Calculated results with some random noise added

monoclinic HfO2, Ca_Hf-Ta_Hf pair / approximate HSE06 / binding energy of the complex formed via Ca_Hf(-2) + Ta_Hf(0) → Ca_Hf–Ta_Hf(-2): 0.02 eV
molybdenite (MoS2) (P63/mmc), O occupying one S site in the first coordination shell of Se occupying one S site / approximate HSE06 / charge-neutral pair binding energy: -0.15 eV
diamond, one H atom in an interstitial position as a nearest neighbour of Mg at a site normally held by C / approximate HSE06 / neutral complex dissociation energy: 3.84 eV
cubic CaF2, interstitial F paired with a single Y atom replacing Ca at nearest-neighbour distance / approximate HSE06 / stabilization energy of the pair in Y_Ca(+1) + F_i(-1) → Y_Ca–F_i(0): 0.85 eV
rutile TiO2 (P42/mnm), one Ga atom in place of a host Ti atom paired with the O vacancy at nearest-neighbour distance / approximate HSE06 (remark: sensitive to the host's soft mode) / pair binding energy (Ga_Ti(-1) + v_O(+2) → Ga_Ti–v_O(+1)): 0.24 eV
diamond cubic Si, Te_Si-Si_i pair / approximate HSE06 (remark: the host may rearrange around Te_Si–Si_i(0)) / binding energy (positive if they attract) (between neutral defects): 2.55 eV
wurtzite GaN, Li on Ga's site next to Mn on Ga's site / approximate HSE06 / binding energy (positive if they attract) (Li_Ga(0) + Mn_Ga(+1) → Li_Ga–Mn_Ga(+1)): 1.56 eV
zinc-blende InP, beryllium replacing an indium atom next to cadmium in place of one indium atom / approximate HSE06 (remark: the host may rearrange around Be_In–Cd_In(0)) / complex binding energy, Be_In(-1) + Cd_In(-1) + 2 h⁺ → Be_In–Cd_In(0): 0.58 eV
monoclinic Ga2O3, Zr atom occupying a Ga site beside a Ca_Ga substitution / approximate HSE06 / binding energy for E_F pinned at mid-gap: 0.72 eV
4H-SiC, first-neighbour pair formed by a single N atom replacing C and an interstitial F atom / approximate HSE06 / binding energy (positive if they attract) (N_C(+1) + F_i(+1) → N_C–F_i(+2)): -0.33 eV
ZB GaAs, N_As-Si_As pair / approximate HSE06 / energy lowering upon pairing, N_As(0) + Si_As(-1) → N_As–Si_As(-1): 0.04 eV
zinc-blende GaSb, Zn on Ga's site next to a vacancy of Sb / approximate HSE06 (remark: v_Sb can rearrange into a lower defect) / binding energy (positive if they attract) (Fermi level at the valence band's top): 0.99 eV
θ-Al2O3, single F atom replacing O and N occupying one O site side by side / approximate HSE06 / binding energy (positive if they attract) (F_O(+1) + N_O(-1) → F_O–N_O(0)): 1.1 eV
hafnon, HfSiO4, nearest-neighbour pair of Si at a site normally held by Hf and Al occupying one Si site / approximate HSE06 (remark: Al_Si–Si_Hf can rearrange into a lower defect) / stabilization energy of the pair in Al_Si(0) + Si_Hf(0) → Al_Si–Si_Hf(0): 0.83 eV
hexagonal La2O3 (P-3m1), F_O-Si_La pair / approximate HSE06 / energy lowering upon pairing, F_O(+1) + Si_La(+1) → F_O–Si_La(+2): 0.09 eV
wurtzite AlN, Be_Al-H_i pair / approximate HSE06 / binding energy with pair and constituents neutral: 4.87 eV
SiGe, ordered as zinc blende (the real alloy is random), vacancy of Si next to interstitial H / approximate HSE06 / binding energy of the pair in charge state +1: 1.74 eV
bixbyite In2O3, F on the O sublattice paired with substitutional N on the O site at nearest-neighbour distance / approximate HSE06 / fixed-charge binding energy for F_O(+1) + N_O(+2) → F_O–N_O(+3): -0.5 eV
hexagonal BN, Mg at a B site beside B replacing a N atom / approximate HSE06 (remark: B_N–Mg_B(+3) may not be converged; B_N(+1) may not be converged) / binding energy associated with B_N(+1) + Mg_B(+1) + h⁺ → B_N–Mg_B(+3): 7.91 eV
zinc-blende GaP (F-43m), complex of tellurium in place of one phosphorus atom and a Zn_Ga substitution / approximate HSE06 / binding energy associated with Te_P(+1) + Zn_Ga(-1) → Te_P–Zn_Ga(0): 0.55 eV
crystalline InGaZnO4, with Ga and Zn ordered in rows, W on In's site next to a vacancy of In / approximate HSE06 (remark: the host may rearrange around v_In(0)) / binding energy for all-neutral constituents: 7.24 eV
tetragonal SrTiO3, Al on Ti's site next to F on O's site / approximate HSE06 (remark: sensitive to the host's soft mode; the perfect host can distort, which the reference lacks) / reaction energy gain for Al_Ti(0) + F_O(+1) → Al_Ti–F_O(+1): 0.2 eV
CuAu-I ordered InGaAs2 (P-4m2), C on As's site next to Sn on In's site, an ordered alloy / approximate HSE06 / charge-conserving binding energy for C_As(-1) + Sn_In(+1) → C_As–Sn_In(0): 0.21 eV
zircon-type ZrSiO4, single Y atom replacing Zr and Y at a site normally held by Zr side by side / approximate HSE06 / association energy for Y_Zr(-1) + Y_Zr(-1) → Y_Zr–Y_Zr(-2): -0.27 eV